Estimates from a network trained on simulations for real and hypothetical materials (not first-principles results).

compound	symmetry	theory	interband contribution to ε2 at 0.75 eV
Ca2Rh3NiGe4	P-4m2	ML-DFT-r2SCAN	62